Estimates, from a fitted model

# ML-estimated bandgap [eV]; ML-estimated thermal conductivity [W/m·K]; ML-estimated Debye temperature Θ_D [K]; ML-estimated enthalpy of formation [eV/atom]; ML-estimated high-frequency dielectric constant
NaGaSe2 (sodium gallium selenide) is 2.93 1.62 210 -1.0 5.4
Li2GePb2S6 is 2.09 0.94 210 -0.75 6.8
Be(In15Te23)2 is 1.06 0.87 160 -0.44 8.7
Cs2SnI1.63Br4.37 is 2.03 0.423 110 -1.3 3.66
TeC4O4 is 2.68 2.94 210 -0.56 3.59
K2La1.94Pr0.06Ti3O10 is 3.44 1.83 490 -3.3 4.56
Be0.15Mg2.85AsN is 1.47 3.78 530 -0.9 8.0
Tb(LiS)3 is 3.23 2.24 390 -1.8 4.90